# Approximate values from a learned model for possibly hypothetical materials

With ML-r²SCAN+rVV10, we obtain for amorphous Te<sub>0.43</sub>Se<sub>0.29</sub>Sb<sub>0.28</sub> (remark: a learned potential made the glass) an average number of nearest neighbors per atom of 3. Calculations on K<sub>4</sub>HgI<sub>4</sub> [I4/m] with ML-r²SCAN+rVV10 shifted to the HSE06 gap yield a Δn(λ → ∞) of 0.014. With ML-r2SCAN, we obtain for Zr7FeB8MoPd7 [Imma] a Fermi-surface rms average of v<sub>F</sub> of 2.8 ×10⁵ m/s. With ML-r²SCAN+U+rVV10, we obtain for Cs5CdW2Br15 [I4/m] a vibrational Helmholtz energy A<sub>vib</sub> at 298 K of -74 meV atom⁻¹.